Formula & Symmetry & Method & E$_{form}$ [eV per atom] \\
\hline
InTiN$_2$ & P4/nmm, tetragonal & ML-r²SCAN+rVV10 & -0.9 \\